Surrogate-model predictions

periclase (MgO), Zr-Hf pair (Zr_Mg–Hf_Mg) | surrogate HSE06 | binding energy (positive if they attract) (Hf_Mg(+1) + Zr_Mg(0) → Hf_Mg–Zr_Mg(+1)) 0.71 eV
A-type La₂O₃, Re-Cl pair (Re_La–Cl_O) | surrogate HSE06 | binding energy (positive if they attract) (Cl_O(+1) + Re_La(+2) → Cl_O–Re_La(+3)) 0.33 eV
c-BN, vacancy-Hf pair (V_B–Hf_B) | ML-estimated HSE06 | binding energy (positive if they attract) (Hf_B(+1) + v_B(0) → Hf_B–v_B(+1)) 1.83 eV
zinc-blende InP, F-As pair (Fᵢ–As_In) | estimated HSE06 | binding energy (positive if they attract) (between neutral defects) 1.19 eV
m-HfO₂, Sn-Cu pair (Sn_Hf–Cu_Hf) | estimated HSE06 | binding energy (positive if they attract) (Cu_Hf(-2) + Sn_Hf(0) → Cu_Hf–Sn_Hf(-2)) 0.21 eV
4H-SiC (P63mc), Sr on Si's site next to interstitial Na | ML-HSE06 | binding energy (positive if they attract) (Fermi level at the conduction band's bottom) 1.42 eV
monoclinic ZrO₂, Ta-Nb pair (Ta_Zr–Nb_Zr) | estimated HSE06 | binding energy (positive if they attract) (Nb_Zr(0) + Ta_Zr(+1) → Nb_Zr–Ta_Zr(+1)) 0.06 eV
Cu2O (Pn-3m), Cd on Cu's site next to interstitial N | ML-HSE06 | binding energy (positive if they attract) (Cd_Cu(+1) + N_i(-1) → Cd_Cu–N_i(0)) 1.14 eV
HfSiO₄ (I4₁/amd), Y-Cl pair (Y_Hf–Cl_O) | ML-estimated HSE06 | binding energy (positive if they attract) (Cl_O(+1) + Y_Hf(0) → Cl_O–Y_Hf(+1)) 0.65 eV
HfZrO4 (Pc), Mn on Zr's site next to Zn on Zr's site, an ordered alloy | ML-predicted HSE06 | binding energy (positive if they attract) (Mn_Zr(+2) + Zn_Zr(+1) → Mn_Zr–Zn_Zr(+3)) 0.43 eV
bixbyite In2O3 (Ia-3), Sn on In's site next to Y on In's site | estimated HSE06 | binding energy (positive if they attract) (Fermi level at the host's own trapped hole's level) 0.02 eV
2H-MoS2 (P63/mmc), La on Mo's site next to Sc on Mo's site | ML-predicted HSE06 | binding energy (positive if they attract) (La_Mo(-1) + Sc_Mo(-2) → La_Mo–Sc_Mo(-3)) -0.67 eV
ZnGaInO₄ (P2/m), Zn-Sn pair (Zn_In–Sn_Ga), alloy in an ordered configuration | estimated HSE06 | binding energy (positive if they attract) (Sn_Ga(+1) + Zn_In(0) → Sn_Ga–Zn_In(+1)) 0.08 eV
quartz (SiO₂) (P3₂21), Cu-Al pair (Cu_Si–Al_Si) | ML-predicted HSE06 | binding energy (positive if they attract) (between neutral defects) 1.1 eV
zinc-blende CdTe, Sb-Ag pair (Sb_Cd–Ag_Cd) | ML-estimated HSE06 | binding energy (positive if they attract) (Ag_Cd(-1) + Sb_Cd(+1) → Ag_Cd–Sb_Cd(0)) 0.34 eV
zinc-blende SiGe, Mn-Cu pair (Mnᵢ–Cuᵢ), alloy in an ordered configuration | surrogate HSE06 | binding energy (positive if they attract) (Fermi level at the valence band's top) -0.06 eV
wurtzite GaN (P6₃mc), Y-Ta pair (Y_Ga–Ta_Ga) | ML-estimated HSE06 | binding energy (positive if they attract) (Ta_Ga(0) + Y_Ga(0) → Ta_Ga–Y_Ga(0)) 0.26 eV
zinc-blende ZnSe (F4̄3m), Te-Fe pair (Te_Se–Fe_Zn) | ML-estimated HSE06 | binding energy (positive if they attract) (Fermi level at mid-gap) 0.22 eV
cubic GaAs, O-Li pair (Oᵢ–Liᵢ) | estimated HSE06 | binding energy (positive if they attract) (Li_i(+1) + O_i(0) → Li_i–O_i(+1)) 0.26 eV
C (Fd3̄m), Li-F pair (Liᵢ–Fᵢ) | surrogate HSE06 | binding energy (positive if they attract) (between neutral defects) 6.61 eV
monoclinic Ga₂O₃, Fe-F pair (Feᵢ–F_O) | ML-estimated HSE06 | binding energy (positive if they attract) (Fermi level at the host's own trapped hole's level) -0.8 eV
Si2N2O (Cmc21), Ba on Si's site next to Cl on O's site | surrogate HSE06 | binding energy (positive if they attract) (Ba_Si(-2) + Cl_O(-1) → Ba_Si–Cl_O(-3)) -0.08 eV
diamond cubic Si (Fd-3m), interstitial H next to interstitial Li | ML-predicted HSE06 | binding energy (positive if they attract) (between neutral defects) 1.59 eV
wurtzite AlN, Sn-Mg pair (Sn_Al–Mg_Al) | estimated HSE06 | binding energy (positive if they attract) (Mg_Al(-1) + Sn_Al(-1) → Mg_Al–Sn_Al(-2)) -0.32 eV
wurtzite ZnO (P63mc), C on O's site next to interstitial vanadium (V, which isn't a vacancy) | estimated HSE06 | binding energy (positive if they attract) (Fermi level at the valence band's top) -1.17 eV
rutile SnO₂ (P4₂/mnm), Y-Sr pair (Y_Sn–Sr_Sn) | ML-predicted HSE06 | binding energy (positive if they attract) (Sr_Sn(0) + Y_Sn(0) → Sr_Sn–Y_Sn(0)) 1.13 eV
zinc-blende ZnS (F-43m), Mo on Zn's site next to interstitial Cu | ML-HSE06 | binding energy (positive if they attract) (Fermi level at the conduction band's bottom) 0.49 eV
hexagonal GeO₂, In-B pair (In_Ge–B_Ge) | ML-estimated HSE06 | binding energy (positive if they attract) (Fermi level at the conduction band's bottom) -0.51 eV
rhombohedral LaAlO3 (R-3c), Ag on Al's site next to Se on O's site | estimated HSE06 | binding energy (positive if they attract) (Ag_Al(0) + Se_O(+2) → Ag_Al–Se_O(+2)) 1.89 eV
α-Al₂O₃ (R3̄c), Cu-C pair (Cuᵢ–C_Al) | ML-predicted HSE06 | binding energy (positive if they attract) (C_Al(-3) + Cu_i(-1) → C_Al–Cu_i(-4)) 4.17 eV
beta-Si₃N₄, Lu-B pair (Lu_Si–B_Si) | estimated HSE06 | binding energy (positive if they attract) (Fermi level at the valence band's top) 1.29 eV
cubic Y₂O₃ (Ia3̄), Li-As pair (Liᵢ–As_O) | ML-estimated HSE06 | binding energy (positive if they attract) (As_O(+1) + Li_i(+1) → As_O–Li_i(+2)) 0.12 eV